compound  space group  case  method  remark  result
IrSi  P6̄m2, hexagonal  Si_Ir + Ir_Si antisite pair, charge: 0  ML-DFT-r2SCAN  -  swap energy ΔE_swap for two nearby atoms 3.19 eV
amorphous gallium-germanium-arsenic-selenium (14 at.% Ga, 28 at.% Ge, 25 at.% As and 33 at.% Se)  -  -  ML-r2SCAN+D3  a learned potential made the glass  formation energy per atom (ΔEf) -0.16 eV atom⁻¹
amorphous selenium-sulfur (64 at.% Se and 36 at.% S)  -  -  ML-r2SCAN+rVV10  a learned potential made the glass  formation energy per atom (E_form) 0.10 eV atom⁻¹
CsK₇F₂  R3̄m, rhombohedral  (011̄2) surface  ML-DFT-r2SCAN  -  E_surf 0.11 J/m²
SrMg₂RhZn  P4/mmm, tetragonal  -  ML-r2SCAN, quasi-harmonic to first order  -  r²SCAN orientation-averaged coefficient of linear thermal expansion at 300 K 13.2 ppm/°C
Ba₃ZnTiO₆  R3̄c, rhombohedral  Ti antisite on the Zn site (TiZn)  ML-r2SCAN with HSE06 band edges  further charges may be stable  trap level Et − Ev (+/0) 3.77 eV
amorphous P0.6Sc0.4O2.1 on 4H-SiC  -  -  ML-r2SCAN with hybrid band edges  a learned potential made the glass; this method failed a lab check  electron injection barrier 3.09 eV
CdAgGeH2Cl6  I-4m2  -  ML-r2SCAN+rVV10  -  modulus of elasticity in shear 6.9 GPa